Learned estimates of DFT results for possibly hypothetical materials:

ML-r²SCAN+rVV10 run on ordered InTe0.5Se0.5 [I41/amd, tetragonal] finished: phonon cutoff frequency = 160 cm⁻¹
ML-r2SCAN run on Sc6IrSb2 [P-62m] finished: logarithmic volume derivative of the magnetic moment = 0.32
ML-r2SCAN run on Y3Co7Cr2 [Cmm2, orthorhombic] finished: elastic stiffness C44 = 34.2 GPa
ML-r²SCAN shifted to the HSE06 gap run on Nd(SeO3)Br [Pnma, orthorhombic] finished: absorption threshold for vertical transitions at α = 10 μm⁻¹ = 5.75 eV